# Output of a DFT surrogate for real and hypothetical materials

## hexagonal UPd2Al3 [P6/mmm]
ML-r2SCAN results
plasma frequency: 3.76 eV

## YbPtBi [F-43m]
ML-r2SCAN+rVV10 results
plasma frequency: 2.55 eV

## CsPt4Ge3 [Cmcm]
ML-r2SCAN results
plasma frequency: 3.45 eV

## monoclinic La4Rh4In [C2/m]
ML-r2SCAN results
plasma frequency: 2.75 eV

## cubic Ag3ZrF8 [Pm-3m]
ML-r2SCAN results
plasma frequency: 0.94 eV

## Cr6Si5 [Ibam]
ML-r2SCAN results
plasma frequency: 1.54 eV

## orthorhombic BaAgSi [Immm]
ML-r2SCAN results
plasma energy in r2SCAN: 3.03 eV

## triclinic Sr2Ac3Sm35Ho20 [P-1]
ML-r2SCAN results
plasma frequency: 1.54 eV